Machine-learning estimates for possibly hypothetical materials.

Compound; Functional; Remark; Work of separation W_sep [J m-2]
I41/amd Mo2N(100) on P-3m1 BaMg2As2(0001); ML-r2SCAN+rVV10; this method failed a lab check; 1.6